FeGe on ZnO(0001); ML-DFT-r2SCAN; energy per unit interface area: 1.58 J m⁻²